The numbers that follow are not calculations or measurements: all are machine-learned estimates of what the specified method would give. Some random noise has been added.

For a C dopant on an Al site next to an interstitial Co atom in wurtzite AlN (P6_3mc), we find the ML-estimated HSE06 complex binding energy for neutral defects (energy released on pairing) to be about 2.83 eV.
The ML-estimated HSE06 functional places the binding energy Eb (> 0 is attractive) for neutral defects for substitutional Sr adjacent to the F interstitial in elemental silicon at 2.3 eV.
With exchange and correlation described by ML-estimated HSE06, the pairing energy for neutral defects (> 0 is attractive) for the Bi-Te pair (Bi(O)–Te(O)) in IGZO (InGaZnO4) (P2/m, No. 10, ordered alloy structure) is about 0.3 eV.
For the best-site segregation energy (interface minus semiconductor interior) of NbGe2 (CrSi2 type) on SiGe(110) with a single Zr interstitial at the interface (remark: an idealized interface), ML-estimated r²SCAN yields -3.2 eV.
This section concerns Cd substituting for Ge paired with Co substituting for Si in zinc-blende Si₀.₅Ge₀.₅ (ordered alloy), whose complex binding energy (positive = bound) for neutral pair from neutral constituents in ML-estimated HSE06 is about 0.9 eV.
Method: ML-estimated HSE06; property: binding energy (energy released when two neutral defects form a neutral pair); structure: 1L MoTe2 with Si occupying one Mo site sitting right next to Sn occupying one Te site; value: about 1.5 eV.
For Bi_Te-Na_i in cadmium telluride (CdTe), the pairing energy (positive if bound) for neutral pair from neutral constituents expected from ML-estimated HSE06 is 1.61 eV.
Next is Ga(010) deposited over 5.9e14 atoms/cm² of O on NiSi2(110) (fluorite type) (remark: not checked against measurements), where ML-estimated r²SCAN puts the relaxed work of adhesion at 0.9 J/m^2.
Here the relaxed separation work for the Nb(110)/Ti2N(111) (anti-rutile type) interface with F at an areal density of 9.3 nm^-2 (remark: this method has passed no lab check, and failed one on pairs that react) is given by ML-estimated r2SCAN+rVV10 as 0.7 J/m^2.
